Crystal & Symmetry & Case & Functional & Remark & Result \\
\hline
LaMn$_{3}$S$_{4}$O$_{12}$ & Im$\bar{3}$, #204 & - & ML-HSE06 & - & ε$_{∞}$ 3.30 \\
amorphous Al28.6La16.8O27.3N27.3 & - & - & ML-r2SCAN+rVV10 & a learned potential made the glass & density (d) 4.66 g/cm^3 \\
CaPdGa & P$\bar{6}$2m, #189 & - & ML-r²SCAN & - & plasma frequency ω$_{p}$ 4.33 eV \\
ZnAlAsSe & R3m, #160 & - & ML-HSEsol & - & ε$_{s}$ 9.7 \\
Rh$_{2}$In$_{2}$Ge & P$\bar{3}$m1, #164 & (0001) surface & ML-r²SCAN & - & work function φ 4.33 eV \\
K$_{2}$NiF$_{6}$ & Fm$\bar{3}$m, #225 & - & ML-r2SCAN+U & - & B$_{0}$ 24.8 GPa \\
diamond(110)/IrO$_{2}$ interface & - & - & ML-r²SCAN & - & interfacial energy σ 3.18 J/m² \\
LaBe$_{3}$AlAs$_{2}$P$_{2}$ & R3m, #160 & Mg-on-La substitution & ML-r2SCAN with HSE06 band edges & further charges may be stable & acceptor ionization energy (0/−1) 0.04 eV \\